# Values estimated by a neural network for real and hypothetical materials (not first-principles results)

With ML-r²SCAN with HSE06's shift, we obtain for amorphous Si95Ca5 oxynitride with 14% N (remark: a learned potential made the glass; this method failed a lab check) an estimated optical band gap Eg from the Tauc plot of 6.11 eV.

With ML-r²SCAN+U, we obtain for RbVO(PO4) (P2_12_12_1) an enthalpy of formation of -2.55 eV/atom.

With ML-r2SCAN, we obtain for the InSi3C3N (211) surface (Amm2) a surface formation energy of 2.34 J/m².

With ML-r²SCAN+rVV10 with HSE06 band edges, we obtain for MnTiO3(0001) contacted by Ag(110) (remark: this method failed a lab check) an electron barrier height of 1.33 eV.